{"compound": "Zn3Sc2N4(0001) slab", "space_group": "P-3m1", "system": "from the bulk band edges", "method": "ML-r2SCAN meta-GGA", "ionization energy [eV]": 4.0}